Source of all values: a machine-learned model estimating the named method's output, not calculations or measurements. Some random noise has been added.

Surrogate r²SCAN+rVV10 predicts the relaxed work of separation (cost per unit area of detaching the film, with the impurity on the more favourable face) for silver(001) in contact with tungsten carbide-type tantalum nitride (10-10) across an interface containing Ti at an areal density of 6.5 nm^-2 (remark: this method has passed no lab check, and failed one on pairs that react) to be 2.68 J/m².
Surrogate r2SCAN meta-GGA predicts the film-substrate work of separation (including relaxation, with the impurity remaining on the surface where it is more stable) for titanium aluminide (101) on calcium zirconate (001) with C at a coverage of 2/3 ML between them (remark: not checked against measurements) to be about 1.0 J/m².
With the surrogate r2SCAN meta-GGA functional, the separation energy per unit area (after relaxation, impurity kept on the side that minimizes the energy) for an interface holding F at an areal density of 3.9 nm^-2 between lithium(110) and N-terminated ditantalum nitride (-12-11) (remark: not checked against measurements) works out to about 1.9 J/m².
For an interface holding Si at 1/4 monolayer coverage between tin(100) and cobalt disilicide (110) (remark: this method has passed no lab check, and failed one on pairs that react), the interfacial work of separation expected from surrogate r²SCAN+rVV10 is 1.7 J/m².
We report the surrogate r²SCAN+rVV10 separation energy per unit area (after relaxation, impurity kept on the side that minimizes the energy) for palladium(111) on yttrium orthosilicate (001) with 7.3 atoms/nm² of O trapped beneath the film (remark: this method failed a lab check: a work of adhesion's change between two substrates) as 1.2 J/m².
For reference, the surrogate r²SCAN+rVV10 impurity-modified work of separation for the silver(111)-on-Sr-terminated strontium hafnate (010) interface carrying Cl at a coverage of 0.61 ML (remark: this method failed a lab check: a work of adhesion's change between two substrates) is about 0.76 J/m².
Applied to a layer of chromium(110) on a substrate of yttrium oxide (110) with 5.1 atoms of O per square nanometre sandwiched between them (remark: not checked against measurements), surrogate r2SCAN meta-GGA gives the work of separation (relaxed separated slabs minus the joined interface, per unit area, with the impurity on its preferred side) as 1.0 J/m².
Our surrogate r²SCAN+rVV10 estimate of the relaxed work of separation for the nickel monoaluminide (110)/pentamolybdenum trisilicide (101) interface after the addition of Mn at 0.44 monolayer coverage (remark: this method has passed no lab check, and failed one on pairs that react) is about 3.5 J/m².
Going by surrogate r²SCAN+rVV10, the separation energy per unit area (after relaxation, impurity kept on the side that minimizes the energy) for the ruthenium(0001)-on-magnesium oxide (110) interface carrying an amount of S equivalent to 0.60 ML (remark: this method failed a lab check: a work of adhesion's change between two substrates) should be 0.9 J/m².
The work of separation after relaxation that surrogate r2SCAN meta-GGA assigns to TaN-terminated tungsten carbide-type tantalum nitride (10-11) covered first with 11.9 N atoms per square nanometre and then with bismuth(0001) (remark: not checked against measurements) is 0.3 J/m².
Within the surrogate r2SCAN meta-GGA approximation, the relaxed separation work (lower of the values for leaving the impurity on the film or on the substrate) for the interface between titanium aluminide (101) and Hf-terminated strontium hafnate (101) containing a sheet density of 9.8e14 Cr atoms per cm² (remark: not checked against measurements) takes the value about 1.59 J/m².
The short answer is that the surrogate r2SCAN meta-GGA relaxed separation work for lanthanum gallate (010) coated with silver(111), with 4.4 atoms/nm² of F at the boundary (remark: not checked against measurements) is 1.4 J/m².
Surrogate r2SCAN meta-GGA puts the work of separation (relaxed, with the impurity staying on whichever surface gives the lower energy) for the ruthenium aluminide (110)/magnesium aluminate (001) boundary decorated with 8.4 Cl atoms per square nanometre (remark: not checked against measurements) at about 0.0 J/m².
Estimated film-substrate work of separation (including relaxation, with the impurity remaining on the surface where it is more stable) for silver(111)/lanthanum gallate (010) with a sheet density of 6.6e14 B atoms per cm² between film and substrate (remark: not checked against measurements) (surrogate r2SCAN meta-GGA): about 0.6 J/m².
